Neural-network predictions for materials that may not exist (not first-principles results)

crystal & symmetry & method & elastic constant (C33) [GPa] \\
\hline
orthorhombic Zr$_{3}$B$_{4}$ & Immm & ML-r2SCAN meta-GGA & 403 \\